Task: estimate the ML-DFT-r2SCAN result for Ag3TaTe2S2 (space group Cmm2) (remark: without LO-TO splitting).
Answer: maximum zone-center phonon frequency (no LO-TO splitting) 374 cm-1